Machine-learning estimates for materials that may not exist (not simulated directly):

Formula; Space group; Case; Theory; Solution energy relative to the elemental solute [eV]
rhombohedral elemental antimony; R-3m; dilute Sn impurity; ML-r²SCAN+rVV10; 0.05